- C3H10EuCl2O2S (Pna21): ML-r2SCAN+SOC conduction-band spin splitting 0 meV
- FrCr5S8 (C2/m): ML-r2SCAN+SOC conduction-band spin splitting 0 meV
- C21H28N2O6 (P1): ML-r2SCAN+SOC conduction-band spin splitting 0 meV
- Cs2ThCl8 (C2/m): ML-r2SCAN+SOC conduction-band spin splitting 0 meV
- CsTaWO6 (Imma): ML-r2SCAN+SOC conduction-band spin splitting 0 meV
- Pb4Y2O7 (P-1): ML-r2SCAN+SOC conduction-band spin splitting 0 meV
- potassium amide (P1): ML-r2SCAN+SOC conduction-band spin splitting 0 meV
- Lu2ScMn3F15 (P-1): ML-r2SCAN+SOC conduction-band spin splitting 0 meV
- Ca2PrTaO6 (P21/c): ML-r2SCAN+SOC conduction-band spin splitting 0 meV
- SrCa3Ti4O12 (Pm): ML-r2SCAN+SOC conduction-band spin splitting 0 meV
- BaYBSe4 (C2/m): ML-r2SCAN+SOC conduction-band spin splitting 0 meV
- MnZnF4 (I41/amd): ML-r2SCAN+SOC conduction-band spin splitting 0 meV
- BaMgSiS4 (Ama2): ML-r2SCAN+SOC conduction-band spin splitting 0 meV
- TiSn2S6 (C2/m): ML-r2SCAN+SOC conduction-band spin splitting 0 meV
- In5As3S3 (Fmm2): ML-r2SCAN+SOC conduction-band spin splitting 0 meV
- Cd2ScTaO6 (P21/c): ML-r2SCAN+SOC conduction-band spin splitting 0 meV
- Al6Tl3GaAs10 (Cc): ML-r2SCAN+SOC conduction-band spin splitting 0 meV
- BiRuSe (P21/c): ML-r2SCAN+SOC conduction-band spin splitting 0 meV
- K2SnSi3O9 (P63/m): ML-r2SCAN+SOC conduction-band spin splitting 0 meV
- GaTeCl (Pnnm): ML-r2SCAN+SOC conduction-band spin splitting 0 meV
- YAcO2S (P213): ML-r2SCAN+SOC conduction-band spin splitting 0 meV
- MnTaO4 (C2/c): ML-r2SCAN+SOC conduction-band spin splitting 0 meV
- Sm2BeGa2O7 (P-421m): ML-r2SCAN+SOC conduction-band spin splitting 0 meV
- C12H24I2CaN6O7 (C2): ML-r2SCAN+SOC conduction-band spin splitting 0 meV